Calculated results with some random noise added

## h-BN (P6₃/mmc, #194), nitrogen–hydrogen complex (N_B–Hᵢ)
approximate HSE results
remark: the host may rearrange around N_B–H_i(-1)
(0/−1) thermodynamic transition level above the valence band edge: 3.41 eV

## bixbyite In₂O₃ (Ia-3, #206), gallium–oxygen complex (Ga_In–Oᵢ)
approximate HSE results
pairing energy (positive if bound) for Fermi energy at mid-gap: 0.18 eV

## ordered zinc-blende As₂GaIn, interstitial zinc diffusion, charge state +2
approximate r²SCAN results
migration barrier in the (0 0 1) plane: 1.02 eV

## wurtzite OZn, fluorine–vacancy complex (F_O–V_O)
approximate HSE results
pairing energy (positive if bound) for neutral defects: -0.23 eV

## alpha-quartz GeO₂, fluorine–yttrium complex (F_O–Y_Ge)
approximate HSE results
remark: Y_Ge can rearrange into a lower defect
pairing energy (positive if bound) for neutral defects: 4.6 eV

## wurtzite BeO, boron–lithium complex (B_Be–Li_Be)
approximate HSE results
(+1/0) thermodynamic transition level above the valence band edge: -0.4 eV

## wurtzite AlN (P6₃mc, #186), oxygen–vacancy complex (O_N–V_N)
approximate HSE results
pairing energy (positive if bound) for neutral defects: 1.53 eV

## θ-Al₂O₃ (C2/m, #12), silicon-for-aluminum substitution
approximate HSE results
(+1/−1) thermodynamic transition level above the valence band edge: 6.38 eV